compound	symmetry	system	functional	remark	result
La4Ti3O12(0001) deposited on gallium arsenide (110)	-	-	ML-r²SCAN+rVV10 with HSE06 band edges	-	VBO (La4Ti3O12 relative to GaAs) -3.10 eV
La7YTm8O24	Pnma	-	ML-r2SCAN	-	conduction-band effective mass 2.61 m0
platinum(110)/monoclinic indium sulfide (010) contact	-	-	ML-r²SCAN+rVV10 with HSE06 band edges	this method failed a lab check	ΦBn 0.82 eV
La4AlGa8Si4Rh3	I4/m	Rh and Si on each other's sites, charge: 0	ML-r2SCAN	-	E_f (close antisite pair) 0.85 eV
In0.8125Al0.1875As0.5P0.5/AlAs0.75P0.25 on InP(001)	-	-	ML-HSE06 + spin-orbit coupling	this method failed a lab check	VBO (In0.8125Al0.1875As0.5P0.5 relative to AlAs0.75P0.25) 0.13 eV
Y0.5Bi0.5ScO3/PbSn0.25Ti0.75O3 on SrTiO3(001)	-	-	an ML model of a dielectric-dependent hybrid + spin-orbit coupling	this method failed a lab check	CBO (PbSn0.25Ti0.75O3 relative to Y0.5Bi0.5ScO3) -1.73 eV
CoIr3Ga4	P1	-	ML-r²SCAN, quasi-harmonic to first order	-	r²SCAN orientation-averaged coefficient of linear thermal expansion at 300 K 9.6 10⁻⁶/K
lanthanum oxysulfide (01-11) with an YAg(110) overlayer, coincidence cell 3	-	-	ML-r²SCAN+rVV10	this method failed a lab check	work of separation (WoS) 1.16 J/m^2